KAg2FeV2O8 (P-3) | ML-r²SCAN+U | vibrational contribution to the free energy at 200 K 44.0 meV/atom
Sr4Ge8PAu (Fmm2) | ML-r2SCAN | R(633 nm) 47.0 %
Y2Th4ZrGa10 (Immm) | ML-r2SCAN | visible light transmission (VLT) through a 10 nm film 21.2 %
BiCl4 (P-1) | ML-r²SCAN+rVV10 shifted to the HSE06 gap | long-wavelength index of refraction 2.05
Dy2OS2 (P21/c), interstitial H (H_i), in the growth regime where the defect forms most readily | ML-r²SCAN with HSE06 band edges (remark: further charges may be stable) | formation energy at the VBM for charge state +1 -0.06 eV
CaZnO2 (Cm) | ML-r²SCAN+SOC | linear spin-splitting coefficient for holes 0.0896 eV Å
SrAl2(AsO4)2F2 (Cmc21) | ML-r²SCAN shifted to the HSE06 gap | direct absorption onset at α = 1 μm⁻¹ 6.59 eV
SnB4O7 (Cm) | ML-r²SCAN, of the electrons alone, at long wavelengths | birefringence 0.056
K3MoO5 (I4/m) | ML-r²SCAN+rVV10 | E(lowest non-FM order) − E(FM) -2 meV per magnetic atom
HgHfF6 (R-3m), (01-12)-oriented surface | ML-r²SCAN+U | average surface stress (f_xx + f_yy)/2 (positive in tension) 0.48 N/m
K2HI (R-3m) | ML-HSE06 | estimated direct band gap 4.79 eV
Sr6N3H2F (P-3m1) | ML-r²SCAN+SOC | bandgap (r2SCAN, SOC included) 2.00 eV